Estimates for ideal, clean interfaces

compound	functional	remark	ideal work of separation [J m-2]
I-42d CuGaS2(101) on P-3m1 BaMg2Bi2(10-11)	estimated r²SCAN+rVV10	-	0.73
Mo₃Si(100)/Co₂B(110) interface	estimated r²SCAN+rVV10	-	5.14
Fe(110) bonded to Ta-terminated ε-Fe2N-type Ta₂N(0001)	estimated r²SCAN+rVV10	this method has passed no lab check, and failed one on pairs that react	5.5
MoSe₂(0001)/KH(100) interface	estimated r²SCAN+rVV10	-	0.32
LaBi(100)/Zr₂Ni(211) interface	estimated r²SCAN+rVV10	-	1.85
PtSi(101)/PdTe(0001) interface	estimated r²SCAN+rVV10	-	2.48
MgO(100)/CrSi₂(10-10) interface	estimated r²SCAN+rVV10	-	1.03
Cc Cu2SnS3(010) on P-4m2 InGaSb2(100) [zincblende (110)]	estimated r²SCAN+rVV10	-	0.76
Pm-3m AuZn(111) on R-3m HgIn(10-14)	estimated r²SCAN+rVV10	-	1.72
I4/mcm Zr2Ni(211) on Fm-3m Ni(100)	estimated r²SCAN+rVV10	-	4.53
CaCrO₄(110)/Fe₂O₃(10-11) interface	estimated r²SCAN+rVV10	-	0.85
Pt₂Si(100)/Au(111) interface	estimated r²SCAN+rVV10	-	2.53
WC(10-11)/Pt₂Si(100) interface	estimated r²SCAN+rVV10	-	3.89
Mo(100)/WB₂(0001) interface	estimated r²SCAN+rVV10	-	5.5
LaPt₂(111)/BaGeO₃(001) interface	estimated r²SCAN+rVV10	this method failed a lab check: work of separation	1.21
Cu(100)/Hg₃S₂Cl₂(100) interface	estimated r²SCAN+rVV10	this method failed a lab check: work of separation	1.52
UO₃(100)/KErS₂(10-14) interface	estimated r²SCAN+rVV10	-	0.72
Al₃Sc(111) bonded to SnO2-terminated cubic perovskite-type BaSnO₃(001)	estimated r²SCAN+rVV10	this method failed a lab check: a work of adhesion's change between two substrates	2.19
Y₄C₅(010)/hexagonal CdS(11-20) interface	estimated r²SCAN+rVV10	this method failed a lab check: work of separation	1.8
Ti₅Te₄(100)/ScB₁₂(110) interface	estimated r²SCAN+rVV10	-	1.48
ScB₂(0001)/BaO(100) interface	estimated r²SCAN+rVV10	this method failed a lab check: work of separation	0.94
Na(110) bonded to orthorhombic perovskite-type YAlO₃(100)	estimated r²SCAN+rVV10	this method failed a lab check: a work of adhesion's change between two substrates	0.71
Hf(0001) bonded to molybdenum disilicide-type MoSi₂(101)	estimated r²SCAN+rVV10	this method has passed no lab check, and failed one on pairs that react	4.19
ScGe(001)/YbIn(100) interface	estimated r²SCAN+rVV10	-	1.89